| crystal | space group | case | functional | remark | result |
|---|---|---|---|---|---|
| tetragonal Ga1 In3 Sb4 | No. 121 | interstitial selenium ($\mathrm{Se_{i}}$) | an ML model of the study of a defect (r²SCAN+rVV10, against HSE06's band edges) | further charges may be stable | ΔH$_f$ of the defect at E$_F$ = E$_{VBM}$ + E$_g$/2 in its most favorable growth limit 2.0 eV |
| H16C11S2N5 | P4/mnc | Al on C's site | ML-r²SCAN with HSE06 band edges | further charges may be stable | ε(+1/0) − E$_v$ 0.8 eV |